These notes report only estimates from a machine-learned model of what the named methods would give, not calculations or measurements. Some random noise has been added.

The energy of segregation (dopant at the optimal interface site minus dopant in the semiconductor) obtained with ML-r2SCAN meta-GGA for a-Zn0.7Zr0.3O1.3 on Si(100) with one S atom in an interstitial position at the interface (remark: an idealized interface; a learned potential made the glass) is about -1.4 eV.
Checked the ML-r2SCAN meta-GGA segregation energy (best interface site versus semiconductor bulk, negative values favour pile-up) for Ti at an interstitial site in the interfacial region of a-Sn0.6Zn0.4O1.6/Si(100) (remark: an idealized interface; a learned potential made the glass) and got about -2.1 eV.
The ML-r2SCAN meta-GGA data give the best-site segregation energy (interface minus semiconductor interior) for the B interstitial at the interface of TiPdGe on SiGe(100) (remark: an idealized interface) as -3.0 eV.
ML-r2SCAN meta-GGA puts the segregation energy (final minus initial energy as the dopant leaves the semiconductor interior for the best interface site) for one C atom in an interstitial position at the interface of Si(100) with an overlayer of a-La2O3 (remark: an idealized interface; a learned potential made the glass) at -1.33 eV.
If you need the best-site segregation energy (interface minus semiconductor interior) for the Ga_Si substitutional defect where Pd (fcc) meets Si(111) (remark: an idealized interface), ML-r2SCAN meta-GGA gives about -1.0 eV.
Evaluating the bulk-to-interface transfer energy (dopant energy at the best interface site minus that in the semiconductor) for the Mo_i defect at the buried interface of RhGa-covered Si(100) (remark: an idealized interface) with ML-r2SCAN meta-GGA gives -2.0 eV.
The segregation energy (dopant energy at the best interface site minus that inside the semiconductor) obtained with ML-r2SCAN meta-GGA for the AuAl2/SiGe(100) heterointerface hosting a single Fe interstitial (remark: an idealized interface) is about -2.21 eV.
The value we adopt for the ML-r2SCAN meta-GGA minimum segregation energy (interface minus semiconductor interior, at the most favourable site) of the Al_i defect at the Ge(110) face beneath a layer of Yb (remark: an idealized interface) is -3.3 eV.
Here the interface segregation energy (referenced to the dopant inside the semiconductor, negative if the best interface site attracts it) for As on the Ge sublattice placed at the La-on-Ge(100) interface (remark: an idealized interface) is given by ML-r2SCAN meta-GGA as about -2.7 eV.
If you need the best-site segregation energy for an interstitial N atom at the interface of a-Si0.7Ge0.3O2 on Si(100) (remark: an idealized interface; a learned potential made the glass), ML-r2SCAN meta-GGA gives -4.0 eV.
If you need the segregation energy per dopant atom for the Sn_Si substitutional defect sitting between the Al film and the SiGe(100) surface (remark: an idealized interface), ML-r2SCAN meta-GGA gives -0.39 eV.
Property: dopant segregation energy; system: the Pb/Si(110) interface with an extra Pd atom between lattice sites (remark: an idealized interface); ML-r2SCAN meta-GGA value: about -1.6 eV.
At the ML-r2SCAN meta-GGA level, the dopant segregation energy for a single Nb interstitial at the boundary between Ge(111) and a film of Ru2P (remark: an idealized interface) is -4.28 eV.
Checked the ML-r2SCAN meta-GGA interfacial dopant segregation energy for a substitutional Bi atom at the Si(111) face beneath a layer of Y (remark: an idealized interface) and got -2.2 eV.
